BaTiTeSe5 (space group C2/c)
functional: ML-r2SCAN+rVV10
hole mass: 0.49 m_e

trigonal BaCd3S4 (space group P3121)
functional: ML-r2SCAN+rVV10
hole mass: 1.46 m_e

orthorhombic cesium lead iodide dibromide (CsPbIBr2) (space group Pnma)
functional: ML-DFT-r2SCAN
hole mass: 0.70 m_e

triclinic C12H13ClN2OS (space group P-1)
functional: ML-r2SCAN+rVV10
hole mass: 9.7 m_e